However they are worded, all statements below give machine-learned estimates of the named method's results, not calculations or measurements. Some random noise has been added.

The ML-HSE number for the binding energy of the added interstitial of the complex formed when an interstitial C atom joins the Sb2V complex in Ge (remark: all defects neutral) is 3.0 eV.
ML-HSE binding energy of the complex for neutral defects (positive = bound) for the iron–bismuth complex (Fe_i–Bi_Si) in diamond cubic Si: 0.13 eV.
Applied to a vanadium interstitial neighboring a F interstitial in zincblende SiGe (F-43m, ordered alloy structure), ML-HSE gives the binding energy (positive if they attract) (between neutral defects) as 1.3 eV.
We consider Cu on Ge's site next to vanadium on Si's site in zinc-blende SiGe (F-43m, an ordered alloy), for which the ML-HSE Eb for neutral defects (positive if bound) is 1.52 eV.
As for the Pt–P complex (Pt$_{Ge}$–P$_{Si}$) in zinc-blende Si$_{0.5}$Ge$_{0.5}$ (alloy with ordered site occupancy), the pair binding energy (neutral defects, positive = bound) with ML-HSE comes out at about 1.8 eV.
ML-HSE puts the interstitial trapping energy (energy before capture minus energy after, neutral charge states throughout) for Si containing one Cu atom in an interstitial position attached to a complex of one vacancy and four P on adjoining lattice sites at 3.46 eV.
Result for Ti in an interstitial position neighboring a substitutional La dopant (Ti(i)–La(Ge)) in germanium, ML-HSE level, pair binding energy (isolated defects minus complex) for neutral pair from neutral constituents: about 2.11 eV.
